A fitted model's guesses (not calculations):

With ML-r²SCAN, we obtain for Mo2ReC3 (P-62m) a shear modulus of 248 GPa.

Calculations on Sc4Cu3Ge4Pd3Rh (#143) with ML-r²SCAN yield a shear modulus of 54 GPa.

Calculations on ScAl4GeBi6SbS16 (#33) with ML-r2SCAN+rVV10 yield a shear modulus of 19.1 GPa.

Calculations on ordered MgBe3Te1.5Se2.5 (#6) with ML-r2SCAN+rVV10 yield a shear modulus of 35.1 GPa.